ML estimates

Calculations on PdPtAg$_{2}$ (P6$_{3}$/mmc) with ML-r2SCAN meta-GGA yield a plasma frequency of 5.99 eV.
Calculations on Hf$_{4}$ScMn$_{6}$Si$_{3}$ (P3m1) with ML-r2SCAN meta-GGA yield a plasma frequency of 1.41 eV.